About these data: all values are estimated by a machine-learned model of the named method and are neither calculated nor measured. Some random noise has been added.

If ML-r2SCAN+rVV10 is used for the Rh(001)/Sc2O3(110) (bixbyite structure) junction incorporating 1.3e15 atoms/cm² of H (remark: this method failed a lab check: a work of adhesion's change between two substrates), the resulting separation energy per unit area (after relaxation, impurity kept on the side that minimizes the energy) is 1.2 J/m².
Evaluating the film-substrate work of separation (including relaxation, with the impurity remaining on the surface where it is more stable) for lithium niobate-type LiTaO3(11-20) coated with Cd(0001), with Cr at an areal density of 11.1 nm^-2 at the boundary (remark: not checked against measurements) with ML-r2SCAN gives 1.1 J/m².
The ML-r2SCAN+rVV10 functional places the impurity-modified work of separation for Zr(0001)/Sc2O3(110) (bixbyite structure) with N at a coverage of 0.47 ML between film and substrate (remark: this method failed a lab check: a work of adhesion's change between two substrates) at 2.30 J/m2.
Evaluating the relaxed film-substrate work of separation for the Cr(110)/bixbyite-type Y2O3(110) boundary decorated with 11.4 atoms/nm² of N (remark: not checked against measurements) with ML-r2SCAN gives 0.76 J/m2.
We consider an overlayer of Ag(001) on α-cristobalite-type SiO2(111) with 13.3 atoms/nm² of S at the buried interface (remark: this method failed a lab check: a work of adhesion's change between two substrates), for which the ML-r2SCAN+rVV10 relaxed separation work (lower of the values for leaving the impurity on the film or on the substrate) is about 0.40 J/m2.
System: the Rh(111)-on-Ta-ended tungsten carbide-type TaN(0001) interface carrying B at a coverage of 0.67 ML (remark: this method has passed no lab check, and failed one on pairs that react); functional: ML-r2SCAN+rVV10; relaxed separation work: 6.2 J/m².
The ML-r2SCAN value of the relaxed work of separation (cost per unit area of detaching the film, with the impurity on the more favourable face) for an interface holding an amount of C equivalent to 1.08 ML between Sn(100) and lithium niobate-type LiNbO3(11-20) (remark: not checked against measurements) is about 0.4 J/m2.
When the Fe(110)/Hf-ended orthorhombic perovskite-type SrHfO3(010) boundary decorated with 1.4e15 S atoms per square centimetre (remark: this method failed a lab check: a work of adhesion's change between two substrates) is treated with ML-r2SCAN+rVV10, the relaxed separation work is about 0.48 J/m2.
With exchange and correlation described by ML-r2SCAN+rVV10, the interfacial work of separation for an interface holding N impurities at 1.2e15 cm⁻² between Os(0001) and Co2Si-type Ni2Si(210) (remark: this method has passed no lab check, and failed one on pairs that react) is about 2.53 J/m².
Result for Mg(0001) on LaB6(111) (calcium hexaboride structure) with B impurities at 2.5e14 cm⁻² between them (remark: this method has passed no lab check, and failed one on pairs that react), ML-r2SCAN+rVV10 level, relaxed work of separation (cost per unit area of detaching the film, with the impurity on the more favourable face): 1.4 J/m².
For a film of Tl(0001) on Zr-ended Zr2SnC(0001) (211 MAX structure) with 0.86 ML of H at the interface (remark: this method has passed no lab check, and failed one on pairs that react), the impurity-modified work of separation at the ML-r2SCAN+rVV10 level of theory is 1.1 J/m².
What does ML-r2SCAN give for the relaxed adhesion energy (work per area to split the interface, minimized over which surface keeps the impurity) of a layer of Cr(110) on a substrate of N-ended Ti3AlN(001) (antiperovskite structure) with O at a coverage of 0.62 ML sandwiched between them (remark: not checked against measurements)? about 2.58 J/m2.
The short answer is that the ML-r2SCAN relaxed work of separation (cost per unit area of detaching the film, with the impurity on the more favourable face) for La2SiO5(-101) (X1 oxyorthosilicate structure) covered first with H at an areal density of 6.2 nm^-2 and then with W(110) (remark: not checked against measurements) is 0.53 J/m².
Evaluating the impurity-modified work of separation for the Sb(0001)/C40-type TaSi2(10-11) junction incorporating Mn at 4.1 atoms per nm² (remark: this method has passed no lab check, and failed one on pairs that react) with ML-r2SCAN+rVV10 gives 1.44 J/m².
